{"compound": "EuCoOP", "space_group": "P21/m", "method": "ML-DFT (r2SCAN)", "unscreened Drude plasma energy [eV]": 1.72}
{"compound": "Cr3CuO6", "space_group": "P-1", "method": "ML-DFT (r2SCAN)", "E_ZPE [meV atom⁻¹]": 74.1}